A fitted model's guesses for possibly hypothetical materials (not calculations):

Formula, Symmetry, Theory, Remark, Result
amorphous Si₁₂Ga₇Se₈₁, -, ML-r²SCAN+D3, a learned potential made the glass, form. energy -0.19 eV per atom
Fr2Cu(SeO4)2, P-1, ML-r²SCAN, -, CBM effective mass 24.2 m_0